Estimates for ideal, clean interfaces

## Im-3m Nb(100) on Fm-3m Co2MnGa(110)
ML-predicted r2SCAN+rVV10 results
interface separation energy: 4.19 J/m2

## LaCuO3 (01-12)/Ta (110)
ML-predicted r2SCAN+rVV10 results
interface separation energy: 7.75 J/m2

## DyH2 (111)/Fe4N (111)
ML-predicted r2SCAN+rVV10 results
interface separation energy: 2.69 J/m2

## Pt (001) on N-terminated Ti3AlN (001)
ML-predicted r2SCAN+rVV10 results
remark: this method has passed no lab check, and failed one on pairs that react
work of interfacial separation per unit area: 4.75 J/m2

## Mo5Si3 (101)/PdCoO2 (0001)
ML-predicted r2SCAN+rVV10 results
interface separation energy: 5.44 J/m2

## P-6m2 ZrTe(11-20) on Im-3m W(110)
ML-predicted r2SCAN+rVV10 results
interface separation energy: 2.61 J/m2

## KF (100)/Mg4Nb2O9 (0001)
ML-predicted r2SCAN+rVV10 results
interface separation energy: 0.88 J/m2

## Pt (111)/Y2Ti2O7 (110)
ML-predicted r2SCAN+rVV10 results
remark: this method failed a lab check: work of separation
interface separation energy: 1.02 J/m2

## SrBi2O4 (100)/CdSnAs2 (110)
ML-predicted r2SCAN+rVV10 results
interface separation energy: 0.49 J/m2

## La(001) on YVO4(100) (zircon structure)
ML-predicted r2SCAN+rVV10 results
remark: this method failed a lab check: a work of adhesion's change between two substrates
work of interfacial separation per unit area: 1.64 J/m2

## P-6m2 WN(0001) on Fm-3m CoSi2(111)
ML-predicted r2SCAN+rVV10 results
interface separation energy: 4.89 J/m2

## LaPb3 (110)/YPt3 (111)
ML-predicted r2SCAN+rVV10 results
interface separation energy: 2.47 J/m2

## Ru (0001) on Ni2Si (101)
ML-predicted r2SCAN+rVV10 results
remark: this method has passed no lab check, and failed one on pairs that react
work of interfacial separation per unit area: 4.78 J/m2

## Li (110) on tungsten carbide-structured TaN (10−10)
ML-predicted r2SCAN+rVV10 results
remark: this method has passed no lab check, and failed one on pairs that react
work of interfacial separation per unit area: 2.1 J/m2

## I4/mcm TiSb2(110) on P63/mmc Lu(0001)
ML-predicted r2SCAN+rVV10 results
interface separation energy: 2.73 J/m2

## Immm Na2PtO2(011) on I4/mmm Pr2O2Te(101)
ML-predicted r2SCAN+rVV10 results
interface separation energy: 1.04 J/m2